Properties predicted by machine learning for real and hypothetical materials (not calculations)

Calculations on OsSiTa (Pbam, no. 55) with ML-DFT-r2SCAN yield a plasma frequency along the direction where it is lowest of 2.08 eV. Calculations on AlSbZn (Pnma, no. 62) with ML-DFT-r2SCAN yield a plasma frequency along the direction where it is lowest of 1.69 eV. Calculations on Al4MnNi3 (P4/mmm, no. 123) with ML-DFT-r2SCAN yield a plasma frequency along the direction where it is lowest of 4.42 eV. With ML-DFT-r2SCAN, we obtain for CoIrLa2Mg4 (Amm2, no. 38) a plasma frequency along the direction where it is lowest of 1.79 eV. Calculations on Ca2NiIn8 (P4/mmm) with ML-DFT-r2SCAN yield a plasma frequency along the direction where it is lowest of 4.48 eV. With ML-DFT-r2SCAN, we obtain for La3Ni18W2Y (P-6c2, no. 188) a plasma frequency along the direction where it is lowest of 1.73 eV. Calculations on Au8Ga6La9Ta (I4/mmm, no. 139) with ML-DFT-r2SCAN yield a plasma frequency along the direction where it is lowest of 1.48 eV. Calculations on ZrCr12Ni3Ir16 (Cmm2) with ML-DFT-r2SCAN yield a plasma frequency along the direction where it is lowest of 1.96 eV.